{"formula": "orthorhombic LiNiPO4", "sg": "Pnma", "xc": "ML-PBE0", "ε_inf": 3.0}
{"formula": "tetragonal Tc5Co4Ge6", "sg": "I4", "xc": "ML-r²SCAN", "bulk modulus B0 [GPa]": 192}
{"formula": "GaSe monolayer in contact with VN (100)", "xc": "ML-r2SCAN+rVV10 with HSE06 band edges", "remark": "this method failed a lab check", "Ec − EF at the interface [eV]": 0.5}
{"formula": "orthorhombic BaAgSi", "sg": "Immm", "xc": "ML-r²SCAN", "bulk modulus B0 [GPa]": 45}